# ML estimates for possibly hypothetical materials (not simulated directly)

ML-r2SCAN run on amorphous zirconium-aluminum-boron (84 at.% Zr, 3 at.% Al and 13 at.% B) (remark: a learned potential made the glass) finished: formation energy per atom (E_form) = 0.0 eV per atom
ML-r²SCAN+rVV10 run on amorphous P-Ge-Lu-Al-O (cation ratio P:Ge:Lu:Al = 34:23:23:20) (remark: a learned potential made the glass) finished: formation energy per atom (E_form) = -2.7 eV per atom
ML-r²SCAN+rVV10 run on amorphous P-Si-La-O (cation ratio P:Si:La = 55:30:15) (remark: a learned potential made the glass) finished: formation energy per atom (E_form) = -2.7 eV per atom
ML-r²SCAN+rVV10 run on amorphous iron-cobalt-carbon-nitrogen (26 at.% Fe, 21 at.% Co, 27 at.% C and 26 at.% N, 2.899 g/cc) (remark: a learned potential made the glass) finished: formation energy per atom (E_form) = 0.3 eV per atom